Estimates for ideal, clean interfaces

Crystal; Functional; Remark; Ideal work of separation [J m⁻²]
Al4C3 (0001) [R-3m] on AuBr (001) [P42/ncm]; ML-predicted r2SCAN+rVV10; -; 0.33
Zn (0001)/SiO2 (101) (α-cristobalite structure); ML-predicted r2SCAN+rVV10; this method failed a lab check: a work of adhesion's change between two substrates; 0.24
RbSmO2 (10-14) [R-3m] on KCl (110) [Fm-3m]; ML-predicted r2SCAN+rVV10; -; 0.4
CoAl (110) [Pm-3m] on Cr5B3 (101) [I4/mcm]; ML-predicted r2SCAN+rVV10; -; 4.68